Estimates, from a fitted model

Columns: ML-estimated work function φ [electron volts]; ML-estimated melting point [K]; ML-estimated Youngs modulus [GPa]; ML-estimated modulus of compression [GPa]
As2Te2Se = 5.0, 687, 54, 42.2
AsSe3Zn = 5.4, 830, 43, 31.9
Al2Ce2HgTe7 = 4.6, 1232, 44, 33.2
monoclinic SrH4C5N3O [P2_1] = 4.8, 655, 30, 21.6
Hf2Co = 3.8, 1540, 100, 115
Y0.95Tb0.05C0.99 = 2.8, 2269, 150, 113
GaO = 5.1, 1619, 100, 95
BeNiC = 4.8, 1527, 220, 194
Rb2BeCl4 = 4.1, 761, 19, 16.2
MnSn2Te3 = 4.5, 969, 53, 36.9
La0.84Ca0.16B6 = 2.6, 2923, 290, 169
Sc4Si23 = 4.6, 1180, 150, 99
MnAsS3 = 5.4, 928, 48, 32.0
Mg0.9In0.1 = 3.6, 836, 51, 36.6
NbRh2 = 4.6, 1979, 300, 260
CoP1.68As1.32 = 4.9, 1396, 260, 145
InSbS2 = 4.8, 1021, 46, 44.1
cubic RbSnBr3 [Pm-3m] = 4.7, 691, 22, 19.0
La0.07Sr0.93B6 = 3.0, 2717, 260, 163
TaCo = 4.6, 2042, 250, 243
Al0.1Ni0.9 = 4.8, 1636, 210, 186
Ba3Tl3Bi = 2.8, 1076, 38, 27.0
RbSiY = 2.0, 1370, 42, 29.8
TlIn0.88Bi0.12Te2 [R-3m] = 4.9, 934, 36, 23.3
Y0.8La0.2C2 = 3.6, 2226, 110, 92
ZrS0.1Te1.9 = 5.1, 1592, 49, 30.9
trigonal CuBi(SbSe3)2 [P-31c] = 5.3, 814, 37, 37.8
Mo0.15Ti0.85Cr2 = 4.3, 1850, 210, 194
La0.3Ba0.7B6 = 2.7, 2751, 310, 154
Mg0.8In0.2 = 3.7, 784, 45, 39.5
BiAlO4 = 6.4, 1499, 250, 198
Ti2SnS6 = 5.7, 1234, 62, 40.9